Neural-network predictions for materials that may not exist (not simulated directly)

[ML-r2SCAN+rVV10] R-3m PtCoO2 (0001)/Fm-3m Na2S (110) junction, fit 2 (remark: this method failed a lab check): interfacial work of separation = 2.0 J/m^2
[ML-r2SCAN+rVV10 with HSE06 band edges] monolayer InSe on NbC(100) (remark: this method failed a lab check): Schottky barrier to the conduction band = 0.0 eV
[ML-HSE06 hybrid DFT] tetragonal As4SiSnZn2 (I-4, no. 82), Al dopant on a Zn site (remark: further charges may be stable): (1+/0) level relative to the valence band maximum = 1.4 eV
[ML-r2SCAN+rVV10 with HSE06 band edges] Fm-3m ZrN (100) deposited on Pnma TlF3 (010) (remark: this method failed a lab check): Schottky barrier to the conduction band = -0.6 eV
[ML-r2SCAN meta-GGA] triclinic As4CsSr4Y (P-1, no. 2): hole effective mass mh* = 1.8 m_e
[ML-r2SCAN meta-GGA] olivine GeInLiO4, temp. 300 K: isotopically pure lattice thermal conductivity = 3 W/m·K
[ML-r2SCAN+rVV10] orthorhombic Al5N6 (Imm2, no. 44), (031) surface: surface formation energy = 1.8 J/m^2
[ML-r2SCAN meta-GGA] orthorhombic InMgZn2 (Amm2, no. 38): plasma frequency = 8.1 eV
[ML-HSE06 hybrid DFT] hexagonal H13LiOs2Sr4 (P6_3/mmc, no. 194), antisite Os on the Sr sublattice (remark: further charges may be stable): (1+/0) level relative to the valence band maximum = 1.5 eV
[ML-r2SCAN meta-GGA] tetragonal AlP2Tl (I-42d, no. 122): conduction-band effective mass = 0.18 m_e
[ML-DFT (PBEsol)] monoclinic Cu12HgSe24Si6Sr5 (C2, no. 5): estimated bandgap energy = 0.5 eV
[ML-HSE06 + spin-orbit coupling] In0.125Ga0.875Sb/In0.1875Al0.8125Sb on GaSb(001) (remark: this method failed a lab check): valence band discontinuity ΔEv (positive if higher in In0.125Ga0.875Sb) = 0.3 eV